{"compound": "NaGePO3F(OH) bilayer", "method": "ML-r²SCAN+rVV10", "remark": "this method failed a lab check", "ideal work of separation [J/m^2]": 0.479}